Surrogate-model predictions

{"compound": "HfZrO4", "system": "Cr_i in the 0 charge state, ordered ferroelectric", "method": "ML-predicted HSE06", "hopping barrier for long-range diffusion [eV]": 1.94}
{"compound": "Si", "space_group": "Fd-3m", "system": "Sn atom at an interstitial site, q = +1, diamond-cubic", "method": "ML-r2SCAN", "diffusion barrier [eV]": 1.13}
{"compound": "Ge", "space_group": "Fd-3m", "system": "Cl in interstitial configuration with charge -1, diamond-cubic", "method": "surrogate r2SCAN", "migration barrier [eV]": 1.14}
{"compound": "GaP", "space_group": "F-43m", "system": "Au migration by the interstitial mechanism, zinc-blende, charge +1", "method": "estimated r2SCAN", "hopping barrier for long-range diffusion [eV]": 0.52}
{"compound": "SiC", "space_group": "P63mc", "system": "Cd on Si moving with a neighbouring V_Si [0], 4H", "method": "ML-r2SCAN", "long-range migration barrier [eV]": 4.94}
{"compound": "Y2O3", "space_group": "Ia-3", "system": "-1 state of N atom at an interstitial site, bixbyite", "method": "ML-r2SCAN", "migration enthalpy [eV]": 1.55}
{"compound": "litharge-type SnO", "system": "diffusing As interstitials with charge +1", "method": "surrogate r2SCAN", "energy barrier for diffusion (excluding formation) [eV]": 0.92}
{"compound": "BAs", "space_group": "F-43m", "system": "+3 state of Y(i), zinc-blende", "method": "ML-r2SCAN", "migration barrier [eV]": 2.61}
{"compound": "HfSiO4", "space_group": "I41/amd", "system": "+1 state of interstitial N atoms, zircon-type", "method": "surrogate HSE06", "long-range migration barrier [eV]": 2.2}
{"compound": "Ga2O3", "space_group": "C2/m", "system": "interstitial Ni in charge state 0, β-phase", "method": "surrogate r2SCAN", "hopping barrier for long-range diffusion [eV]": 0.39}
{"compound": "TiN", "space_group": "Fm-3m", "system": "Pt on N moving with a neighbouring V_N, rock-salt", "method": "ML-predicted r2SCAN", "activation energy for migration [eV]": 3.62}
{"compound": "MgO", "space_group": "Fm-3m", "system": "interstitial Ag diffusion, rock-salt, charge 0", "method": "surrogate HSE06", "migration energy [eV]": 0.26}
{"compound": "Au", "space_group": "Fm-3m", "system": "C migration by the vacancy mechanism, fcc, on Au's site, paired with a vacancy of Au", "method": "estimated r2SCAN", "migration barrier [eV]": 0.43}
{"compound": "β-Si3N4", "system": "+3 state of vacancy-assisted As on N sites (with V_N)", "method": "surrogate r2SCAN", "migration barrier [eV]": 3.89}
{"compound": "Si2N2O", "space_group": "Cmc21", "system": "interstitial Au atoms carrying total charge 0, orthorhombic", "method": "ML-estimated HSE06", "rate-limiting migration barrier [eV]": 0.52}
{"compound": "GaAs", "space_group": "F-43m", "system": "Pd_i with charge 0, zinc-blende", "method": "ML-HSE06", "activation energy for migration [eV]": 0.31}